Estimates for ideal, clean interfaces

film of NbRh3(100) (Pm-3m) on Ru(0001) (P63/mmc) by surrogate r2SCAN+rVV10 => work of separation 5.37 J m-2
film of Ag(111) (Fm-3m) on Rb2TeCl6(110) (Fm-3m) by surrogate r2SCAN+rVV10 (remark: this method failed a lab check: work of separation) => work of separation 0.32 J m-2
film of CoGa(110) (Pm-3m) on AgLaOS(102) (P4/nmm) by surrogate r2SCAN+rVV10 (remark: this method failed a lab check: work of separation) => work of separation 1.09 J m-2
film of YbPd(110) (Pm-3m) on HfO2(100) (Pca21) by surrogate r2SCAN+rVV10 (remark: this method failed a lab check: work of separation) => work of separation 1.62 J m-2
film of Mo5Ge3(100) (I4/mcm) on Na3OCl(100) (Pm-3m) by surrogate r2SCAN+rVV10 (remark: this method failed a lab check: work of separation) => work of separation 1.79 J m-2
film of Pd2B(110) (Pnnm) on KMgH3(110) (Pm-3m) by surrogate r2SCAN+rVV10 (remark: this method failed a lab check: work of separation) => work of separation 1.44 J m-2
film of LaSn3(100) (Pm-3m) on TaS2(0001) (P63/mmc) by surrogate r2SCAN+rVV10 => work of separation 1.73 J m-2
film of RbCl(100) (Fm-3m) on SrMg2Sb2(10-11) (P-3m1) by surrogate r2SCAN+rVV10 => work of separation 0.42 J m-2